Estimates for ideal, clean interfaces

estimated r²SCAN+rVV10 predicts that Cu2MgSiSe4(010) with a Mg2Si(111) overlayer has an interfacial work of separation of 0.63 J/m^2. estimated r²SCAN+rVV10 predicts that Li3As(10-10) with a PtIn2(111) overlayer (remark: this method failed a lab check: work of separation) has an interfacial work of separation of 1.14 J/m^2. estimated r²SCAN+rVV10 predicts that Ag(110) with a Co2Si(001) overlayer has an interfacial work of separation of 2.34 J/m^2. estimated r²SCAN+rVV10 predicts that R3m NiS(10-11) on P-6m2 WN(10-10) has an interfacial work of separation of 0.88 J/m^2. estimated r²SCAN+rVV10 predicts that ThSe2(001) with a NaF(100) overlayer has an interfacial work of separation of 0.66 J/m^2. estimated r²SCAN+rVV10 predicts that CaZn2As2(10-11) with a Mn2Au(001) overlayer (remark: this method failed a lab check: work of separation) has an interfacial work of separation of 1.65 J/m^2. estimated r²SCAN+rVV10 gives P6/mmm NbB2(10-11) on P42/mnm Ti2N(110) an interfacial work of separation of 4.13 J/m^2. estimated r²SCAN+rVV10 gives Cu2MgSiSe4(010) with a TaIrTe4(001) overlayer (remark: this method failed a lab check: work of separation) an interfacial work of separation of 0.4 J/m^2. estimated r²SCAN+rVV10 predicts that Hf5Al3N(10-10) with a Fe3Al(110) overlayer has an interfacial work of separation of 3.54 J/m^2. estimated r²SCAN+rVV10 predicts that NaF(100) with a VH2(110) overlayer (remark: this method failed a lab check: work of separation) has an interfacial work of separation of 0.53 J/m^2. estimated r²SCAN+rVV10 gives AlAs(110) with a Cu3Al(100) overlayer (remark: this method failed a lab check: work of separation) an interfacial work of separation of 1.48 J/m^2. estimated r²SCAN+rVV10 predicts that PbClF(001) with a TaNi3(001) overlayer (remark: this method failed a lab check: work of separation) has an interfacial work of separation of 0.73 J/m^2. estimated r²SCAN+rVV10 gives BaHCl(101) with a ZrGe2(010) overlayer (remark: this method failed a lab check: work of separation) an interfacial work of separation of 1 J/m^2. estimated r²SCAN+rVV10 predicts that TaNi2(110) with a fcc Co(111) overlayer has an interfacial work of separation of 4.58 J/m^2. estimated r²SCAN+rVV10 predicts that TiSb2(101) with a ZrRh3(100) overlayer has an interfacial work of separation of 3.89 J/m^2. estimated r²SCAN+rVV10 predicts that VIr3(100) with a Cu3Au(111) overlayer has an interfacial work of separation of 4.19 J/m^2.